According to ML-r2SCAN, amorphous As52Sc44Ta4 oxide (remark: a learned potential made the glass) has a formation energy of -2.7 eV per atom.

At the ML-r2SCAN level, non-crystalline La₀.₅₂Si₀.₄Y₀.₀₈O₀.₉₈N₀.₄₈ (remark: a learned potential made the glass) shows a formation energy of -2.8 eV per atom.